None of the values below was calculated or measured; each is a machine-learned estimate of what the named method would yield. Some random noise has been added.

We consider the N-on-Si substitution as a nearest neighbour of substitutional Ca in silicon (remark: all defects neutral), for which the estimated HSE06 defect-pair binding energy is 3.3 eV.
For the 1NN complex of the H_i defect with Fe occupying one Ge site in SiGe (F-43m) (remark: all defects neutral), estimated HSE06 gives the binding energy as 2.3 eV.
Q: What is the estimated HSE06 cluster binding energy (isolated neutral vacancy and dopants minus the neutral cluster) for a monovacancy with one Te and three P substituted in its first shell in germanium? A: 7.1 eV.
The estimated HSE06 functional places the pair binding energy (neutral charge states, negative if unbound) for a defect pair in germanium with the Na_Ge substitutional defect next to one Ti atom in place of a host Ge atom at 2.1 eV.
Density functional theory with estimated HSE06 puts the pair binding energy for substitutional F on the Ge site next to Br substituting for Ge in SiGe (F-43m) (remark: all defects neutral) at 2.6 eV.
Our estimated HSE06 estimate of the pair stabilization energy (energy saved by combining two neutral defects into a neutral complex) for the 1NN complex of one Sb atom in place of a host Ge atom with one B atom in place of a host Ge atom in germanium is 1.19 eV.
Here the association energy (energy released on pairing, with all species neutral) for a substitutional Se atom as a nearest neighbour of Cu occupying one Ge site in germanium is given by estimated HSE06 as 2.3 eV.
In this work, the neutral-pair binding energy for an extra Cr atom between lattice sites with one Mn atom in place of a host Ge atom as its nearest neighbour in SiGe (F-43m) at the estimated HSE06 level is 2.36 eV.
The binding energy (drop in energy from two distant neutral defects to one neutral pair) for Si with La on the Si sublattice sitting right next to one Nb atom in an interstitial position, according to estimated HSE06, is about 2.6 eV.
What does estimated HSE06 give for the complex binding energy (sum of the two neutral formation energies minus that of the neutral pair) of the first-neighbour pair formed by one Au atom in place of a host Ge atom and one Mn atom in an interstitial position in SiGe (F-43m)? 1.60 eV.
Estimated complex binding energy (sum of the two neutral formation energies minus that of the neutral pair) for substitutional In on the Si site adjacent to a single B atom replacing Si in SiGe, ordered as zinc blende (the real alloy is random) (estimated HSE06): 0.2 eV.
The total complex binding energy (summed formation energies of the neutral constituents minus that of the neutral cluster) obtained with estimated HSE06 for a complex of one vacancy and three Al and one Ge on adjoining lattice sites in silicon is 3.8 eV.
Modelling a complex of one vacancy and one In and two Bi on adjoining lattice sites in germanium (remark: all defects neutral) with estimated HSE06, one finds that the total cluster binding energy is 4.4 eV.
As for the nearest-neighbour pair of W on the Si sublattice and an extra Pt atom between lattice sites in silicon, the pair stabilization energy (energy saved by combining two neutral defects into a neutral complex) with estimated HSE06 comes out at about 1.6 eV.
Here the binding energy (energy released when two neutral defects form a neutral pair) for the Cu-on-Ge substitution and substitutional Ga in adjacent positions in the germanium lattice is given by estimated HSE06 as -0.1 eV.
